# A fitted model's guesses for possibly hypothetical materials (not first-principles results)

We ran ML-r2SCAN on SrLaCo8Au12 (I4mm) and found that its compression modulus is 122 GPa.